Surrogate-model predictions

compound & space group & case & method & result \\
\hline
4H-silicon carbide & - & nearest-neighbor P$_{C}$–Se$_{Si}$ pair & ML-estimated HSE06 & binding energy (positive if they attract) (between neutral defects) 0.9 eV \\
2H-tungsten diselenide & - & nearest-neighbor O$_{Se}$–Li$_{i}$ pair & surrogate HSE06 & binding energy (positive if they attract) (between neutral defects) 0.01 eV \\
cubic diamond (carbon) & - & nearest-neighbor Na$_{C}$–Si$_{C}$ pair & ML-HSE06 & binding energy (positive if they attract) (Na_C(0) + Si_C(0) → Na_C–Si_C(0)) 2.03 eV \\
baddeleyite-type hafnium oxide & - & nearest-neighbor Br$_{O}$–Si$_{Hf}$ pair & ML-HSE06 & binding energy (positive if they attract) (Fermi level at the host's own trapped hole's level) 1.27 eV \\
quartz-type germanium dioxide & - & nearest-neighbor As$_{Ge}$–Cd$_{Ge}$ pair & ML-estimated HSE06 & binding energy (positive if they attract) (Fermi level at mid-gap) 1.79 eV \\
β-Si3N4 & P63/m & P on N's site next to Se on N's site & surrogate HSE06 & binding energy (positive if they attract) (Fermi level at the valence band's top) -0.62 eV \\
beta-Ga2O3 & C2/m & interstitial Be next to interstitial Li & ML-HSE06 & binding energy (positive if they attract) (Be_i(+2) + Li_i(+1) → Be_i–Li_i(+3)) -0.56 eV \\
tungstenite (tungsten disulfide) & P6$_3$/mmc & nearest-neighbor Ta$_{W}$–Li$_{i}$ pair & ML-predicted HSE06 & binding energy (positive if they attract) (Ta_W(-1) + Li_i(+1) → Ta_W–Li_i(0)) 0.47 eV \\
sphalerite zinc selenide & - & nearest-neighbor Al$_{Zn}$–Na$_{i}$ pair & ML-predicted HSE06 & binding energy (positive if they attract) (between neutral defects) -0.39 eV \\
α-alumina & - & nearest-neighbor Si$_{Al}$–W$_{Al}$ pair & ML-HSE06 & binding energy (positive if they attract) (between neutral defects) 1.8 eV \\
CuAu-I ordered In$_{0.5}$Ga$_{0.5}$As & P$\bar{4}$m2 & nearest-neighbor Hf$_{Ga}$–Nb$_{In}$ pair, an ordered alloy & ML-estimated HSE06 & binding energy (positive if they attract) (Fermi level at the valence band's top) -0.46 eV \\
anatase titanium dioxide & I4$_1$/amd & nearest-neighbor Cl$_{O}$–Va$_{Ti}$ pair & ML-estimated HSE06 & binding energy (positive if they attract) (Cl_O(+1) + v_Ti(-2) → Cl_O–v_Ti(-1)) 1.98 eV \\